Estimates for ideal, clean interfaces

- InGaP2(112) [zincblende (110)]/BaO2(001): ML-predicted r²SCAN+rVV10 ideal work of separation 0.4 J/m^2
- Cr(110)/hexagonal CdSe(10-10): ML-predicted r²SCAN+rVV10 (remark: this method failed a lab check: work of separation) ideal work of separation 1.5 J/m^2
- Cu6Sn5(100)/Ti3AlN(110): ML-predicted r²SCAN+rVV10 ideal work of separation 3.4 J/m^2
- P63/mmc Ti(0001) on P42/ncm AuI(001): ML-predicted r²SCAN+rVV10 (remark: this method failed a lab check: work of separation) ideal work of separation 1.5 J/m^2
- NiSi(001)/TiTe2(0001): ML-predicted r²SCAN+rVV10 ideal work of separation 0.9 J/m^2
- Pmmn CuTe(001) on P63/m Si3N4(10-10): ML-predicted r²SCAN+rVV10 (remark: this method failed a lab check: work of separation) ideal work of separation 0.5 J/m^2
- MgB2(10-10)/TiO2(100) [P42/mnm]: ML-predicted r²SCAN+rVV10 (remark: this method failed a lab check: work of separation) ideal work of separation 2.1 J/m^2
- PdCoO2(0001)/RbTmO2(10-14): ML-predicted r²SCAN+rVV10 (remark: this method failed a lab check: work of separation) ideal work of separation 1.6 J/m^2
- MoSi2(001)/CoSi2(111): ML-predicted r²SCAN+rVV10 ideal work of separation 3.1 J/m^2
- TiAlN2(001) [rock salt (100)]/PrCd(100): ML-predicted r²SCAN+rVV10 ideal work of separation 1.7 J/m^2
- ThNiSn(110)/SrTe(100): ML-predicted r²SCAN+rVV10 ideal work of separation 0.9 J/m^2
- CoAl(110)/aluminium diboride-type ScB2(10−11) interface: ML-predicted r²SCAN+rVV10 (remark: this method has passed no lab check, and failed one on pairs that react) ideal work of separation 3.4 J/m^2
- LaPd3(111)/Rb2PtCl6(100): ML-predicted r²SCAN+rVV10 (remark: this method failed a lab check: work of separation) ideal work of separation 0.6 J/m^2
- Pm-3m VRh3(111) on P6/mmm ScB2(11-20): ML-predicted r²SCAN+rVV10 ideal work of separation 4.4 J/m^2
- LiPd(10-10)/BaNb4O6(001): ML-predicted r²SCAN+rVV10 ideal work of separation 2 J/m^2
- R-3m AgScO2(0001) on Pnma BeAl2O4(100): ML-predicted r²SCAN+rVV10 ideal work of separation 1.9 J/m^2
- NbC(100)/RhTe(10-10): ML-predicted r²SCAN+rVV10 ideal work of separation 0.9 J/m^2
- Pt(111)/ilmenite-type ZnTiO3(0001) interface: ML-predicted r²SCAN+rVV10 (remark: this method failed a lab check: a work of adhesion's change between two substrates) ideal work of separation 1.2 J/m^2
- LaZn(110)/Ba3SnO(100): ML-predicted r²SCAN+rVV10 ideal work of separation 1.4 J/m^2
- Ni(111)/matlockite-type BiOCl(001) interface: ML-predicted r²SCAN+rVV10 (remark: this method failed a lab check: a work of adhesion's change between two substrates) ideal work of separation 0.5 J/m^2
- Fm-3m LuS(100) on P4/mbm Mo3B2(100): ML-predicted r²SCAN+rVV10 ideal work of separation 2.4 J/m^2
- YSi(010)/ZrS2(0001): ML-predicted r²SCAN+rVV10 (remark: this method failed a lab check: work of separation) ideal work of separation 1.7 J/m^2
- Rb2Se3(010)/cubic ZnS(110): ML-predicted r²SCAN+rVV10 ideal work of separation 0.3 J/m^2
- VH2(111)/MgH2(100): ML-predicted r²SCAN+rVV10 (remark: this method failed a lab check: work of separation) ideal work of separation 1.4 J/m^2